Machine-learning estimates, not calculations

ZrS (001) on a PaIr<sub>3</sub> (100) substrate | ML-r2SCAN+rVV10 | work of separation (WoS): 2.39 J/m^2
Ir (100) on a HfSi<sub>2</sub> (021) substrate | ML-r2SCAN+rVV10 | work of separation (WoS): 5.2 J/m^2
LiC (101) on a Ga<sub>4</sub>GeO<sub>8</sub> (001) substrate | ML-r2SCAN+rVV10 | work of separation (WoS): 0.87 J/m^2
MgF<sub>2</sub> (110) on a Li<sub>2</sub>Te (110) substrate | ML-r2SCAN+rVV10 | work of separation (WoS): 0.84 J/m^2
Ba<sub>4</sub>Sb<sub>2</sub>O (001) on an YTaO<sub>4</sub> (001) substrate | ML-r2SCAN+rVV10 | work of separation (WoS): 0.92 J/m^2
TaGe<sub>2</sub> (0001) on an Y<sub>5</sub>Si<sub>3</sub> (0001) substrate | ML-r2SCAN+rVV10 | work of separation (WoS): 2.72 J/m^2
Pd<sub>3</sub>B (010) on a MgAg (110) substrate | ML-r2SCAN+rVV10 | work of separation (WoS): 2.89 J/m^2
Os (10-10) on a ThNi<sub>2</sub> (10-10) substrate | ML-r2SCAN+rVV10 | work of separation (WoS): 5.34 J/m^2